Machine-learning estimates, not calculations

When diffusion of interstitial N in rutile germanium dioxide (2+ charge state) is calculated with estimated HSE, the migration barrier is 1.35 eV.
We ran ML-r²SCAN on diffusion of the Na_Ge-V_Ge complex in diamond-cubic germanium (1+ charge state) and found that its migration barrier is 1.53 eV.
When diffusion of interstitial Mn in anatase titanium dioxide (4+ charge state) is calculated with estimated r²SCAN, the migration barrier is 1.14 eV.
When Fe migration by the interstitial mechanism in Al2O3 (space group R-3c) (corundum, charge 0) is calculated with surrogate HSE, the migration barrier is 1.99 eV.
When Zr migration by the interstitial mechanism in ZnTe (space group F-43m) (zinc-blende, charge +1) is calculated with ML-r²SCAN, the migration barrier is 1.26 eV.
When diffusion of interstitial Ge in wurtzite zinc oxide (neutral charge state) is calculated with estimated HSE, the migration barrier is 0.79 eV.
We ran estimated r²SCAN on diffusion of the P_As-V_As complex in zinc blende gallium arsenide (3+ charge state) and found that its migration barrier is 2.06 eV.
We ran ML-r²SCAN on diffusion of the Br_O-V_O complex in zircon-type ZrSiO4 (3+ charge state) and found that its migration barrier is 2.9 eV.
We ran ML-estimated r²SCAN on diffusion of interstitial Re in fluorite-type calcium fluoride (1+ charge state) and found that its migration barrier is 1.71 eV.
When I migration by the vacancy mechanism in CdTe (space group F-43m) (zinc-blende, on Te's site, paired with a vacancy of Te, charge +3) is calculated with surrogate r²SCAN, the migration barrier is 1.28 eV.
We ran surrogate r²SCAN on Mn migration by the interstitial mechanism in YOF (space group R-3m) (rhombohedral, charge +3) and found that its migration barrier is 2.08 eV.
We ran ML-predicted r²SCAN on diffusion of interstitial Ti in polar orthorhombic hafnium oxide (1+ charge state) and found that its migration barrier is 2.72 eV.